However they are worded, all statements below give machine-learned estimates of the named method's results, not calculations or measurements. Some random noise has been added.

Applied to interstitial Na next to interstitial Na in Si-I, ML-estimated HSE06 gives the pair binding energy for neutral defects (energy released on pairing) as 1.14 eV.
ML-estimated r2SCAN predicts the segregation energy (minimum dopant energy over interface sites minus its energy within the semiconductor) for a single sulfur interstitial at the boundary between SiGe(110) and a film of Zn (remark: an idealized interface) to be -3.0 eV.
Turning to Au(111) on MoB(112) (α-MoB type) with carbon at an areal density of 8.7 nm^-2 where the two meet (remark: not checked against measurements), the ML-estimated r2SCAN relaxed separation energy per unit area amounts to 1.05 J/m².
ML-estimated r2SCAN separation energy per unit area (after relaxation, impurity kept on the side that minimizes the energy) for the In(101)/Ta-terminated Ta2N(0001) (ε-Fe2N type) boundary decorated with fluorine at a dose of 9.1e14 cm^-2 (remark: not checked against measurements): about 0.6 J/m².
The ML-estimated HSE06 value of the association energy (neutral defects, energy released on pairing) for Cd on In's site next to interstitial Li in zinc-blende InP (F-43m) is 1.6 eV.
